Machine-learning estimates (not calculations).

Within ML-r²SCAN+rVV10, the interface between antimony(0001) and PtCoO2(01−12) (remark: this method failed a lab check) is found to have an interface separation energy of 0.9 J/m2. Within ML-r²SCAN+rVV10, the interface between gallium(010) and niobium monoboride (010) (remark: this method failed a lab check) is found to have an interface separation energy of 3.5 J/m2. Within ML-r²SCAN+rVV10, the interface between platinum(001) and Al2SiO5(101) (remark: this method failed a lab check) is found to have an interface separation energy of 0.9 J/m2. Within ML-r²SCAN+rVV10, the interface between copper(111) and polar orthorhombic hafnia-structured zirconia(210) (remark: this method failed a lab check) is found to have an interface separation energy of 1.1 J/m2. Within ML-r²SCAN+rVV10, the interface between cobalt(0001) and B-terminated titanium diboride (0001) (remark: this method failed a lab check) is found to have an interface separation energy of 5.0 J/m2. Au(111) on CeO2(110) (fluorite structure) was studied in ML-r²SCAN+rVV10 (remark: this method failed a lab check), where its interface separation energy equals 0.8 J/m2. Within ML-r²SCAN+rVV10, the interface between iridium(111) and molybdenum dioxide (100) (remark: this method failed a lab check) is found to have an interface separation energy of 1.9 J/m2. Within ML-r²SCAN+rVV10, the interface between rhodium(111) and calcium titanate (100) (remark: this method failed a lab check) is found to have an interface separation energy of 1.2 J/m2.